Surrogate-model predictions

formula; symmetry; system; functional; remark; result
HfZrO4; Pc; Ag at a Hf site next to a missing O atom, an ordered alloy; surrogate HSE06; shallow levels aren't counted; position of the -3/-4 level above the VBM 5.5 eV
zinc-blende InP; -; diffusing K interstitials, q = +1; ML-predicted r2SCAN; -; hopping barrier for long-range diffusion 1.17 eV
polar orthorhombic HfO2; -; nearest-neighbor pair of Se in place of one O atom and Mo replacing a Hf atom; ML-predicted HSE06; shallow levels aren't counted; E_C − ε(+1/0) 2.88 eV
orthorhombic Si2N2O; -; vacant N site immediately neighbouring the Sn_Si substitutional defect; estimated HSE06; shallow levels aren't counted; thermodynamic charge transition level (-1/-2) from the valence band 5.63 eV
alpha-SnO; -; interstitial Cr next to interstitial H; surrogate HSE06; -; binding energy of the +1 complex 0.54 eV
crystalline InGaZnO4, with Ga and Zn ordered in rows; -; complex of a Li_Zn substitution and magnesium at a gallium site; ML-estimated HSE06; -; binding energy (positive if they attract) (Fermi level at the conduction band's bottom) -0.41 eV
beta-Ga2O3; -; Ti on the Ga sublattice adjacent to the Cl_i defect; surrogate HSE06; shallow levels aren't counted; energy of the +2/+1 transition below the conduction band bottom 1.9 eV
zircon, ZrSiO4; -; Se at a site normally held by O and a single Y atom replacing Zr side by side; ML-HSE06; -; energy released by the reaction Se_O(+1) + Y_Zr(-1) → Se_O–Y_Zr(0) 0.55 eV
4H-SiC; -; La on the Si site beside Ga on the Si site; surrogate HSE06; shallow levels aren't counted; +1/0 level, VBM-referenced 0.11 eV
α-Al2O3; -; Sn_Al-C_i complex; ML-predicted HSE06; -; binding energy (positive if they attract) (Sn_Al(+1) + C_i(+2) → Sn_Al–C_i(+3)) -0.57 eV
Sc2O3; Ia-3; +2 state of S on interstitial sites, bixbyite; surrogate r2SCAN; -; kinetic barrier to long-range diffusion 1.68 eV
diamond-cubic Ge; Fd-3m; single C atom replacing Ge and a single Pd atom replacing Ge on neighbouring sites; ML-predicted HSE06; shallow levels aren't counted; 0/-1 level relative to the VBM 0.47 eV